Surrogate-model predictions

Formula & Symmetry & System & Functional & Result \\
\hline
3C-silicon carbide & - & Mg$_{i}$ diffusion, q = +2 & ML-predicted DFT-r2SCAN & migration barrier 2.55 eV \\
HfO2 & Pca21 & Li on Hf's site next to Y on Hf's site & ML-DFT-HSE06 & pair binding energy (isolated defects minus complex) for Li$_{Hf}$ (q = -3) + Y$_{Hf}$ (q = -1) → (Li$_{Hf}$-Y$_{Hf}$) (q = -4) -0.34 eV \\